# Machine-learning estimates

- CdSiGeAsP2 [R3m, no. 160], at a temperature of 300 K: ML-r²SCAN+rVV10 isotopically pure lattice thermal conductivity 11.6 W m-1 K-1
- a-Na0.57Nb0.24Zr0.1Si0.09: ML-DFT-r2SCAN (remark: a learned potential made the glass) volumetric mass density 3.21 g/cm3
- Cs5InI6 [P42/n, no. 86]: ML-r²SCAN+rVV10 predicted VBM–CBM gap 3.41 eV
- SrTiO3/CaZrxSn1−xO3 (x = 0.25) heterostructure on a (001) Ca0.5Pb0.5Sn0.5Ti0.5O3 substrate: an ML model of a dielectric-dependent hybrid + spin-orbit coupling (remark: this method failed a lab check) conduction-band offset (CaZr0.25Sn0.75O3 minus SrTiO3) 1.35 eV
- CuS/AlSb (001) interface: ML-DFT-r2SCAN areal energy density of the interface -0.35 J m⁻²
- RbSO4F(001) surface [P-1, no. 2]: ML-DFT-r2SCAN IP 7.30 eV
- a-Fe0.72Hf0.18B0.1: ML-DFT-r2SCAN (remark: a learned potential made the glass) per-atom formation energy 0.01 eV per atom
- amorphous Zn44In29Ge27 oxide: ML-r²SCAN+rVV10 (remark: a learned potential made the glass) modulus of elasticity 90 GPa
- Sr5ZnGeO7(010) surface [Pnnm, no. 58]: ML-DFT-r2SCAN surface energy γ 0.62 J m⁻²
- caesium permanganate [Pnma, no. 62]: ML-DFT-r2SCAN m_h* 11.9 m0
- Be2Tl2NiB6W6 [P4mm]: ML-DFT-r2SCAN compression modulus 142 GPa
- In12SiO20 [I-4]: ML-DFT-HSE06 predicted VBM–CBM gap 2.51 eV